Machine-learning estimates, not calculations

{"compound": "Fm3̄m Co₂MnSi (110) covered by Fd3̄m LiGa (111)", "method": "ML-estimated r²SCAN+rVV10", "W_sep [J m-2]": 1.94}
{"compound": "Fm3̄m Mg₂Si (111) covered by R3̄m Tl₂O (0001)", "method": "ML-estimated r²SCAN+rVV10", "W_sep [J m-2]": 0.52}
{"compound": "C2/m Ga₂O₃ (100) covered by R3m RbIO₃ (112̄0)", "method": "ML-estimated r²SCAN+rVV10", "W_sep [J m-2]": 0.52}
{"compound": "Cmce BaSiN₂ (010) covered by Pbcn MgNb₂O₆ (100)", "method": "ML-estimated r²SCAN+rVV10", "W_sep [J m-2]": 1.31}